These calculated values have been blurred a little, so none is exact

* wurtzite AlN (P63mc), nearest-neighbour pair of substitutional O on the N site and B on the Al sublattice: approximate HSE06 transition level for +1/0 relative to the VBM 4.49 eV
* zinc-blende ZnSe, Cl on Se's site next to In on Zn's site: approximate HSE06 energy of the +2/0 transition below the conduction band bottom 0.9 eV
* diamond cubic Si (Fd-3m), Au-on-Si substitution next to the Al-on-Si substitution: approximate HSE06 energy lowering upon pairing, Al_Si(-1) + Au_Si(-1) → Al_Si–Au_Si(-2) 0.82 eV
* monoclinic HfO2, S on the O sublattice and F substituting for O side by side: approximate HSE06 (remark: a level of F_O–S_O may be missing) binding energy (positive if they attract) (between neutral defects) -0.01 eV
* monoclinic ZrO2, complex of a Nb atom occupying a Zr site and a H atom at an interstitial site: approximate HSE06 energy of the -1/-2 transition below the conduction band bottom 0.26 eV
* WSe2 (P63/mmc), migration of interstitial O, bulk 2H, charge 0: approximate r2SCAN migration enthalpy (within the (0 0 1) plane) 2.06 eV
* β-Ga2O3, extra, interstitial O atom beside In in place of one Ga atom: approximate HSE06 neutral complex dissociation energy -0.08 eV
* wurtzite GaN, 1NN complex of substitutional Mn on the Ga site with a vacant Ga site: approximate HSE06 charge-conserving binding energy for Mn_Ga(-1) + v_Ga(-2) → Mn_Ga–v_Ga(-3) 0.18 eV